# Neural-network predictions for possibly hypothetical materials

At the ML-r²SCAN level, Ba2AgGa (R3m) shows an intrinsic resistivity at 300 K of 78 μΩ cm.